Within ML-RPBE, ordered Mg0.25Hg0.75Te (211) in Ibam, no. 72 is found to have a ΔE_C (RPBE) of 4.56 eV.

Within an ML model of the study of adsorption in HSE06+D4 (starting from r2SCAN's structures), the (211) surface of Cr3Se4 in I-43d is found to have a HSE06+D4 adsorption energy of chlorine of -1.05 eV.

Sr2AuIn8 (102) in P4/mmm, no. 123 was studied in an ML model of the study of adsorption in HSE06 (starting from r2SCAN's structures), where its HSE06 adsorption energy of CO equals -0.42 eV.

Within ML-RPBE, Ru2CoC (10-10) in P6_3/mmc, no. 194 is found to have a RPBE Ead(OH) of -0.12 eV.

Within an ML model of the study of adsorption in HSE06 (starting from r2SCAN's structures), Hf2CAs (10-14) in R-3m, no. 166 is found to have a hybrid-DFT (HSE06) adsorption energy for *H of -0.09 eV.

Within ML-RPBE, the (0001) surface of Pt2SnLa2 in P63/mmc is found to have a ΔE_H (RPBE) of -0.39 eV.

CaLaPt2In4 (031) in Amm2, no. 38 was studied in ML-RPBE, where its ΔE_N (RPBE) equals -0.05 eV.

The (113) surface of MnFeCoGe in P42/mmc was studied in an ML model of the study of adsorption in HSE06 (starting from r2SCAN+rVV10's structures), where its HSE06 adsorption energy of CO equals -2.11 eV.